Output of a DFT surrogate for possibly hypothetical materials:

ML-r2SCAN meta-GGA run on tetragonal Zr₄CoGa (P4/mcc, no. 124) finished: luminous transmittance of a 10 nm thick film = 24 %
ML-r2SCAN meta-GGA run on rhombohedral Ba₅Rh₂ (R-3m, no. 166) finished: luminous transmittance of a 10 nm thick film = 33 %
ML-r2SCAN meta-GGA run on CaAuAgGa2 (I-4m2) finished: luminous transmittance of a 10 nm thick film = 36 %
ML-r2SCAN meta-GGA run on tetragonal CaRu₂Zn₄ (P4₂/mnm, no. 136) finished: luminous transmittance of a 10 nm thick film = 24 %
ML-r2SCAN meta-GGA run on tetragonal CoPt₄ (I4/m, no. 87) finished: luminous transmittance of a 10 nm thick film = 14 %
ML-r2SCAN meta-GGA run on orthorhombic SrLaIn₅Sn (Cmcm, no. 63) finished: luminous transmittance of a 10 nm thick film = 21 %
ML-r2SCAN meta-GGA run on tetragonal Zr₄Al₁₄Zn₃Pd₃ (P422, no. 89) finished: luminous transmittance of a 10 nm thick film = 19 %
ML-r2SCAN meta-GGA run on tetragonal Co₃GaAl₂ (P4/mmm, no. 123) finished: luminous transmittance of a 10 nm thick film = 30 %
ML-r2SCAN meta-GGA run on orthorhombic Sr₁₈Mg₄Al₄In₃Ag₅ (Aea2, no. 41) finished: luminous transmittance of a 10 nm thick film = 42 %
ML-r2SCAN meta-GGA run on tetragonal Ba₂RhInN (P4/mmm, no. 123) finished: luminous transmittance of a 10 nm thick film = 45 %
ML-r2SCAN meta-GGA run on orthorhombic LaRh₃Si₂ (Imma, no. 74) finished: luminous transmittance of a 10 nm thick film = 25 %
ML-r2SCAN meta-GGA run on monoclinic Pt₂Cu₃Au₂ (C2/m, no. 12) finished: luminous transmittance of a 10 nm thick film = 26 %